# Values estimated by a neural network for possibly hypothetical materials

Compound	Symmetry	Functional	Result
Ga₂HfPd₈	C2/m	ML-r²SCAN	smallest principal plasma frequency 3.25 eV
C₁₂H₈MgN₂O₅	P1̄	ML-r2SCAN+rVV10	pressure coefficient of the band gap dE_g/dP -54 meV/GPa
FrH₂Na	P4/nmm	ML-r2SCAN shifted to the HSE06 gap	RI at 589 nm 1.80
AcBrClF	R3m	ML-r²SCAN	r2SCAN band gap without spin-orbit coupling 5.29 eV
Zn2GeSnN4	I-4	ML-r²SCAN	largest longitudinal piezoelectric charge coefficient 2.4 pC/N
Cr₂Pt₈Si	C2/m	ML-r²SCAN	smallest principal plasma frequency 1.93 eV
MnO₆PtRh₂	R3	ML-r2SCAN+U	crystal density 8.43 g cm⁻³
Lu4Ni3Ge3PRh	P-6m2	ML-r²SCAN	imaginary part of the interband dielectric function at 0.5 eV 33.8
CoO₃Sb	P2/c	ML-r²SCAN	predicted smallest same-k valence-to-conduction gap with SOC 1.29 eV
As₂CoMnO₆	C2/c	ML-r2SCAN+U	largest sphere-integrated spin magnetic moment 4.03 Bohr magnetons
BiLaO3	P21/c	ML-r2SCAN shifted to the HSE06 gap	photon energy hν at the 1 per micron onset of direct absorption 3.96 eV
Y4ScIn5	P4/mmm	ML-r²SCAN	intensity reflection coefficient at 550 nm 59.0 %